{"formula": "RbSnO2F", "sg": "P2_1/m, monoclinic", "xc": "ML-DFT (r2SCAN)", "cohesive energy [eV/atom]": 4.28}
{"formula": "Cu2NiIn", "sg": "Fm-3m, cubic", "xc": "ML-DFT (r2SCAN)", "states at Fermi level [per eV per atom]": 0.412}
{"formula": "Rh6AlZn", "sg": "C2/m", "xc": "ML-DFT (r2SCAN)", "absorption of a small sphere in water (700 to 1350 nm) [μm²/μm³]": 2.32}
{"formula": "Li2RhAl", "sg": "F-43m, cubic", "xc": "ML-DFT (r2SCAN)", "elastic constant (C12) [GPa]": 73}
{"formula": "Mg2Hf2Rh3", "sg": "R-3m, rhombohedral", "xc": "ML-DFT (r2SCAN)", "elastic constant (C11) [GPa]": 199}
{"formula": "Y2PtCu", "sg": "Fm-3m, cubic", "xc": "ML-DFT (r2SCAN)", "interband ε2 (2 eV)": 6.23}
{"formula": "Al2Se3Cu", "sg": "P3m1, trigonal", "case": "300 K", "xc": "ML-r2SCAN+rVV10", "four phonon percent of heat carrying phonons scattering": 13.0}
{"formula": "Ca3Zn2Bi4", "sg": "C2/m, monoclinic", "xc": "ML-r2SCAN+rVV10", "Young's modulus [GPa]": 49.1}
{"formula": "InAlF6", "sg": "R-3, rhombohedral", "xc": "ML-DFT (r2SCAN)", "hole mass (in the ab plane) [m_e]": 8.4}
{"formula": "Pb2Ti3O8", "sg": "C2/m", "case": "Nb on Ti's site, in the growth that favours it most", "xc": "ML-r2SCAN+rVV10 with HSE06 band edges", "remark": "further charges may be stable", "formation energy with Fermi level at valence band top (charge +1) [eV]": -0.90}
{"formula": "Y5Mn2Zn4Au2N6", "sg": "P21/m", "xc": "ML-DFT (r2SCAN)", "resistivity times mean free path [×10⁻¹⁶ Ω m²]": 41.9}
{"formula": "C4H5AuN4S2", "sg": "P-1, triclinic", "xc": "ML-r2SCAN+rVV10", "distance to the next valence band [eV]": 0.130}
{"formula": "RaPtBi", "sg": "P-6m2", "xc": "ML-r2SCAN+rVV10", "reflectance (450 nm) [%]": 31.5}
{"formula": "zinc pyroarsenate", "sg": "P1, triclinic", "xc": "ML-hybrid DFT (HSE06)", "density [g/cm³]": 4.65}
{"formula": "MgAl2Te2S2", "sg": "R-3m, rhombohedral", "xc": "ML-r2SCAN+rVV10 shifted to the HSE06 gap", "birefringence at long wavelengths": 0.077}
{"formula": "Al3IrO6", "sg": "P2/c, monoclinic", "xc": "ML-DFT (r2SCAN)", "magnetisation [T]": 0.007}